# Estimates from a network trained on simulations for real and hypothetical materials (not simulated directly)

When MoSi₂P₄ (space group Pmmm, No. 47) is calculated with ML-HSE06, the refraction index is 3.33.